Estimated by a model fitted to DFT

- bixbyite In2O3 [Ia-3, cubic], defect pair of a Sc substitutional on In and an O vacancy defect (Sc_In–Vac_O): surrogate HSE06 complex binding energy (neutral defects, positive if bound) -0.01 eV
- c-Si, defect pair of substitutional S and Na in an interstitial position (S_Si–Na_i): ML-HSE06 complex binding energy (Fermi energy at the valence band edge, positive if bound) -0.68 eV
- ZB GaAs, defect pair of an O substitutional on As and a W substitutional on Ga (O_As–W_Ga): estimated HSE06 complex binding energy (O_As^1- + W_Ga^0 → (O_As-W_Ga)^1-, positive if bound) 1.04 eV
- 2H-WSe2 [P63/mmc], Sn on W's site next to a vacancy of W: surrogate HSE06 complex binding energy (neutral defects, positive if bound) 0.87 eV
- m-HfO2, defect pair of Li in an interstitial position and vanadium in an interstitial position: ML-predicted HSE06 complex binding energy (Li_i^1- + vanadium_i^1- → (Li_i-vanadium_i)^2-, positive if bound) 0.53 eV
- alpha-Al2O3 [R-3c], Be on Al's site next to F on O's site: ML-predicted HSE06 complex binding energy (Fermi energy at mid-gap, positive if bound) 1.02 eV
- 3C-SiC, defect pair of an O substitutional on C and F in an interstitial position (O_C–F_i): ML-HSE06 complex binding energy (neutral defects, positive if bound) 4.65 eV
- cubic GaP, defect pair of a Cl substitutional on P and a Cu substitutional on Ga (Cl_P–Cu_Ga): ML-predicted HSE06 complex binding energy (Fermi energy at mid-gap, positive if bound) 2.12 eV
- wurtzite GaN [P63mc], Cl on N's site next to interstitial F: estimated HSE06 complex binding energy (neutral defects, positive if bound) 3.61 eV
- ceria (CeO2) [Fm-3m], Cd on Ce's site next to a vacancy of O: estimated HSE06 complex binding energy (Cd_Ce^0 + Vac_O^2+ → (Cd_Ce-Vac_O)^2+, positive if bound) 0.87 eV
- α-quartz SiO2, defect pair of an As substitutional on O and Cu in an interstitial position (As_O–Cu_i): ML-HSE06 complex binding energy (Fermi energy at the valence band edge, positive if bound) -1.67 eV
- zinc-blende SiGe, defect pair of a C substitutional on Si and a Se substitutional on Ge (C_Si–Se_Ge), ordered alloy phase: ML-HSE06 complex binding energy (C_Si^0 + Se_Ge^2+ → (C_Si-Se_Ge)^2+, positive if bound) -0.14 eV
- molybdenite (MoS2) [P63/mmc, hexagonal], defect pair of a Na substitutional on Mo and a Ti substitutional on Mo (Na_Mo–Ti_Mo): ML-estimated HSE06 complex binding energy (Fermi energy at the conduction band edge, positive if bound) -1.35 eV
- β-Ga2O3, defect pair of an Ag substitutional on Ga and a C substitutional on Ga (Ag_Ga–C_Ga): ML-predicted HSE06 complex binding energy (Ag_Ga^0 + C_Ga^1+ → (Ag_Ga-C_Ga)^1+, positive if bound) 1.08 eV
- zinc-blende ZnS [F-43m], Al on Zn's site next to K on Zn's site: ML-estimated HSE06 complex binding energy (Al_Zn^1+ + K_Zn^1- → (Al_Zn-K_Zn)^0, positive if bound) 0.54 eV
- cubic Y2O3 [Ia-3], C on O's site next to Fe on Y's site: ML-HSE06 complex binding energy (C_O^1+ + Fe_Y^1- → (C_O-Fe_Y)^0, positive if bound) 2.4 eV
- zincite (ZnO), defect pair of a Zr substitutional on Zn and Li in an interstitial position (Zr_Zn–Li_i): ML-HSE06 complex binding energy (Fermi energy at the valence band edge, positive if bound) -0.95 eV
- HfSiO4 [I41/amd], B on Si's site next to interstitial Ni: surrogate HSE06 complex binding energy (B_Si^1- + Ni_i^2- → (B_Si-Ni_i)^3-, positive if bound) -0.47 eV
- ZrSiO4 [I41/amd], Hf on Si's site next to Hf on Si's site: ML-predicted HSE06 complex binding energy (Fermi energy at mid-gap, positive if bound) 0 eV
- ZrHfO4 [Pc, monoclinic], defect pair of an Al substitutional on Zr and a Sc substitutional on Zr (Al_Zr–Sc_Zr), ordered alloy phase: surrogate HSE06 complex binding energy (Al_Zr^1- + Sc_Zr^1- → (Al_Zr-Sc_Zr)^2-, positive if bound) -0.08 eV
- rhombohedral AlLaO3 [R-3c, rhombohedral], defect pair of a Cl substitutional on O and a N substitutional on O (Cl_O–N_O): ML-HSE06 complex binding energy (Cl_O^1+ + N_O^1- → (Cl_O-N_O)^0, positive if bound) 0.28 eV
- B1 MgO, defect pair of a Ga substitutional on O and a Se substitutional on O (Ga_O–Se_O): ML-HSE06 complex binding energy (neutral defects, positive if bound) 0.77 eV
- monoclinic ZrO2, defect pair of an As substitutional on Zr and a Zr vacancy defect (As_Zr–Vac_Zr): surrogate HSE06 complex binding energy (As_Zr^1+ + Vac_Zr^1- → (As_Zr-Vac_Zr)^0, positive if bound) 0.85 eV
- anatase (TiO2), defect pair of a Si substitutional on Ti and vanadium in an interstitial position: ML-estimated HSE06 complex binding energy (Si_Ti^0 + vanadium_i^1+ → (Si_Ti-vanadium_i)^1+, positive if bound) 0.37 eV